Neural-network predictions for known or invented materials (not first-principles results)

ReNa2N3(100) slab in No. 63 / ML-r²SCAN+rVV10 / valence band maximum below the vacuum level 3.58 eV
Cu2AlGe2(103) slab in No. 139 / ML-PBEsol / E_surf 0.75 J m-2